# Surrogate-model predictions (not simulated directly)

When Sn3GeSe4 (P42/mmc) is calculated with ML-r2SCAN+rVV10, the shear modulus of elasticity is 29 GPa. When ordered OsGe0.25Si1.75 (Cc) is calculated with ML-r²SCAN, the estimated band gap is 0.8 eV. We ran ML-r2SCAN+rVV10 on a GeTe (110) (Fm-3m)/BAs (110) (F-43m) junction (remark: this method failed a lab check) and found that its interface separation energy is 1.0 J/m². We ran ML-RPBE on a (100) slab of zirconium iridium antimonide (Zr5IrSb2) (I4/mcm) and found that its H adsorption energy (RPBE) is -0.9 eV. We ran ML-r²SCAN on a (114) slab of scandium gallium rhodium oxide (Sc3Ga3Rh2O12) (P-4m2) (from the bulk band edges) and found that its ionization potential (IP) is 5.6 eV. We ran ML-r²SCAN on the a-SiO2/Ag3Hf interface (remark: a learned potential made the glass; this method failed a lab check) and found that its effective workfunction Φ_eff is 3.9 eV. When YRhTeO6 (P-31c) is calculated with ML-r²SCAN, the ΔHf is -1.9 eV/atom. We ran ML-HSE on an erbium-for-magnesium substitution in magnesium tin oxide (Mg3SnO) (Pm-3m) (remark: further charges may be stable; 4f levels left out) and found that its (+/0) CTL above the VBM is 0.4 eV. We ran ML-r²SCAN on largely disordered AgAl on amorphous SiO2 (remark: a learned potential made the glass; this method failed a lab check) and found that its effective workfunction Φ_eff is 3.9 eV. We ran ML-r2SCAN+rVV10 on amorphous Al48Ta43W9 oxynitride with 46% N (remark: a learned potential made the glass) and found that its Young's modulus of elasticity is 152 GPa. We ran ML-r2SCAN+U on the Si–Ni exchange defect in Ni2SiO4 spinel (charge: 0) and found that its E_f (close antisite pair) is 4.5 eV. We ran ML-r²SCAN on Th2Fe7CuC7 (R-3m) and found that its estimated band gap is 0.0 eV. We ran ML-r²SCAN on barium indium niobium oxide (Ba4InNbO8) (Cmmm) (remark: without LO-TO splitting) and found that its highest-frequency Γ mode without LO–TO splitting is 763 cm-1. When tungsten carbide-structured TaN (10−10) covered by Li (110) is calculated with ML-r2SCAN+rVV10 (remark: this method failed a lab check), the work of interfacial separation per unit area is 2.1 J/m². We ran ML-r2SCAN+U on a (112)-oriented SrFe2P4S14 surface (P-1) and found that its E_surf is 0.2 J/m². We ran ML-r2SCAN+rVV10 on a (20-21) slab of sodium strontium lutetium hydride (NaSrLuH6) (P-6m2) and found that its E_surf is 0.7 J/m². When a (01-12) slab of calcium zirconium oxide (CaZrO) (R3m) is calculated with ML-r²SCAN, the workfunction is 2.8 eV. We ran ML-r2SCAN+rVV10 on Sr10Sn3As3 (P-62m) and found that its estimated band gap is 0.0 eV. We ran ML-r2SCAN+rVV10 on Ti-terminated Ti5Si3 (10−11) covered by Ni (001) (remark: this method failed a lab check) and found that its work of interfacial separation per unit area is 4.6 J/m². We ran ML-r2SCAN with HSE06 band edges on VPd3 on an AlSb (001) substrate (remark: this method failed a lab check) and found that its n-type SBH is 1.0 eV. When intermetallic ScPtGaAl (Amm2) is calculated with ML-r²SCAN, the plasma frequency ωp is 4.0 eV. We ran ML-HSE on Li4Ag9Te2 (P-3) and found that its estimated band gap is 0.0 eV. When Cd3Si4Sn2P6 (C2) is calculated with ML-HSE, the estimated band gap is 1.2 eV. We ran ML-r²SCAN on crystalline Mo3Ti on amorphous Al2O3 (remark: a learned potential made the glass; this method failed a lab check) and found that its effective workfunction Φ_eff is 4.1 eV.